* BaAl2O4 (P21/c): ML-r2SCAN predicted E$_{g}$ 5.07 eV
* hexagonal MoSe$_{2}$(0001) with a cubic PtAs$_{2}$(100) overlayer: ML-r²SCAN+rVV10 with HSE06 band edges valence band offset ΔE$_{v}$ (positive if lower in MoSe$_{2}$) 0.04 eV
* CaSnO3 (Pm-3m): ML-r2SCAN total (electronic + ionic) dielectric constant 45.1
* orthorhombic Ba$_{5}$SnSb$_{2}$ (Cmcm): ML-HSEsol E$_{f}$ -1.02 eV per atom
* double perovskite La$_{2}$ZnPtO$_{6}$, Nd-for-La substitution, in the growth that favours it most: ML-r²SCAN with HSE06 band edges (remark: further charges may be stable) midgap formation energy 0.09 eV
* rhombohedral Ba$_{2}$LaSbO$_{6}$ (R$\bar{3}$), C-for-Sb substitution: ML-HSE06 (remark: further charges may be stable) (0/-1) CTL above the VBM 1.55 eV
* orthorhombic Y$_{2}$MgZn$_{2}$ (Cmmm): ML-PBEsol + spin-orbit coupling resistivity ρ at 300 K 43.4 μΩ cm
* monoclinic RbHB$_{2}$P$_{2}$O$_{9}$ (P2$_{1}$/c): ML-r2SCAN bulk modulus B$_{0}$ 40.1 GPa
* rhombohedral BiRu (R3m), (0001) surface plane: ML-r²SCAN+D4 surface energy σ 0.32 J m-2
* crystalline ScTaC$_{2}$ deposited on HfO$_{2}$: ML-r2SCAN (remark: a learned potential made the glass) work per unit area to separate the interface without relaxation 2.06 J m-2
* a-H$_{15}$N$_{19}$Ta$_{66}$ (mass density 2.078 g cm⁻³): ML-r²SCAN+rVV10 (remark: a learned potential made the glass) E$_{form}$ -0.37 eV per atom
* tetragonal Mn$_{3}$Si (I$\bar{4}$): ML-r2SCAN resistivity ρ at 300 K 161 μΩ cm
* orthorhombic Hf$_{3}$CO$_{8}$ (Pmmm): ML-r²SCAN+rVV10 bulk modulus B$_{0}$ 213 GPa
* rhombohedral Ti$_{6}$GeSe$_{14}$ (R$\bar{3}$): ML-HSE06+D3 E$_{f}$ -1.09 eV per atom
* tetragonal Ta$_{2}$Ni(101) deposited on TiO$_{2}$(112) (I4$_{1}$/amd): ML-r²SCAN+rVV10 (remark: this method failed a lab check) work of separation W$_{sep}$ 2.50 J m-2
* monoclinic KOsOCl$_{4}$ (C2/m): ML-r²SCAN and r²SCAN+rVV10 total (electronic + ionic) dielectric constant 11.4
* inverse spinel NiMn$_{2}$O$_{4}$ (P4$_{1}$22), native Mn interstitial: ML-DD-RSH-CAM (remark: further charges may be stable) (+1/0) CTL above the VBM 2.81 eV
* amorphous Si42Sb27Te31: ML-r²SCAN+rVV10 (remark: a learned potential made the glass) tensile modulus 35.4 GPa
* Be$_{3}$Sn deposited on ZrO$_{2}$: ML-r2SCAN (remark: a learned potential made the glass) work per unit area to separate the interface without relaxation 2.55 J m-2
* CaCu2Ga (P63/mmc), (0001) surface: ML-RPBE carbon adsorption energy calculated with the RPBE functional 3.02 eV
* a-Sc$_{2}$O$_{3}$-Ga$_{2}$O$_{3}$-TiO$_{2}$-SiO$_{2}$ (33.9 mol% Ga$_{2}$O$_{3}$, 20.9 mol% TiO$_{2}$ and 5.2 mol% SiO$_{2}$, balance Sc$_{2}$O$_{3}$): ML-r2SCAN (remark: a learned potential made the glass) predicted electronic gap counting tail states 3.44 eV
* 1L-WSe$_{2}$ channel with a Nd$_{2}$O$_{3}$ dielectric: ML-r²SCAN with hybrid band edges (remark: a learned potential made the glass; this method failed a lab check; 4f levels left out) conduction-band offset ΔE$_{c}$ (Nd$_{2}$O$_{3}$ minus WSe$_{2}$) 2.74 eV
* InGaAs (In fraction 0.125)/GaAsSb (Sb fraction 0.0625) interface (substrate: GaAs(001)): ML-HSE06 + spin-orbit coupling (remark: this method failed a lab check) valence band offset ΔE$_{v}$ (positive if lower in GaAs$_{0.9375}$Sb$_{0.0625}$) -0.06 eV
* a-B$_{2}$O$_{3}$-SiO$_{2}$-MgO (28.2 mol% B$_{2}$O$_{3}$ and 20.5 mol% MgO, balance SiO$_{2}$): ML-r²SCAN+rVV10 (remark: a learned potential made the glass) E$_{form}$ -2.77 eV per atom
* trigonal LaMgCo$_{2}$Zn$_{2}$ (P$\bar{3}$m1): ML-r2SCAN bulk modulus B$_{0}$ 75 GPa
* tetragonal Mo$_{2}$N(100) deposited on tetragonal BaAu$_{2}$O$_{4}$(112): ML-r²SCAN+rVV10 (remark: this method failed a lab check) work of separation W$_{sep}$ 4.04 J m-2
* 1L-MoS$_{2}$ channel with a Lu$_{0.7}$Y$_{0.3}$O$_{1.5}$ dielectric: ML-r²SCAN with hybrid band edges (remark: a learned potential made the glass; this method failed a lab check) conduction-band offset ΔE$_{c}$ (Lu$_{0.7}$Y$_{0.3}$O$_{1.5}$ minus MoS$_{2}$) 3.32 eV
* cubic ScHf$_{6}$N$_{8}$ (Fm$\bar{3}$m), neutral N vacancy, N-rich: ML-r2SCAN formation energy E$_{f}$ 4.08 eV
* monoclinic LuNbO$_{4}$ (C2/c), H interstitial, in the growth that favours it most: ML-r²SCAN with HSE06 band edges (remark: further charges may be stable) midgap formation energy 0.76 eV
* 4H-SiC channel with a Sn$_{0.8}$Ta$_{0.2}$O$_{2.1}$ dielectric: ML-r²SCAN with hybrid band edges (remark: a learned potential made the glass; this method failed a lab check) conduction-band offset ΔE$_{c}$ (Sn$_{0.8}$Ta$_{0.2}$O$_{2.1}$ minus 4H-SiC) -1.39 eV
* NbMnB (Pmma), (102) surface: ML-r2SCAN workfunction 4.16 eV
* P63/mmc GaSe(0001) on F-43m InSb(110): ML-r²SCAN+rVV10 with HSE06 band edges valence band offset ΔE$_{v}$ (positive if lower in InSb) -0.89 eV